Surrogate-model predictions

Formula	Symmetry	System	Method	Remark	Result
polar orthorhombic HfO2	-	C interstitial as a nearest neighbour of substitutional W on the Hf site	ML-estimated HSE06	shallow levels aren't counted	-3/-4 ionization level above the VBM 5.22 eV
hexagonal GaN	-	nearest-neighbor pair of a Li atom at an interstitial site and a missing N atom	ML-estimated HSE06	shallow levels aren't counted	location of ε(+1/0) above the valence band edge 2.41 eV
tetragonal SrTiO3	I4/mcm	complex of Ge occupying one Sr site and substitutional Y on the Ti site at nearest-neighbour separation	ML-HSE06	shallow levels aren't counted	transition level for -1/-3 relative to the VBM 3.38 eV
h-BN	P63/mmc	B on N's site next to Zn on B's site	ML-estimated HSE06	shallow levels aren't counted	transition level above valence band (-1/-2) 4.77 eV
wurtzite AlN	P63mc	Al vacancy next to interstitial C	estimated HSE06	shallow levels aren't counted	transition level above valence band (0/-1) 2.88 eV
cubic Y2O3	Ia-3	P occupying one Y site directly beside substitutional In on the Y site	estimated HSE06	shallow levels aren't counted	+2/0 ionization level above the VBM 3.78 eV
fluorite CaF2	-	Cr at an interstitial site directly beside one Be atom in an interstitial position	ML-HSE06	shallow levels aren't counted	transition level above valence band (+5/+4) 1.5 eV
HfSiO4	I41/amd	Fe on Hf's site next to a vacancy of Si	ML-estimated HSE06	shallow levels aren't counted	+1/0 level relative to the VBM 0.87 eV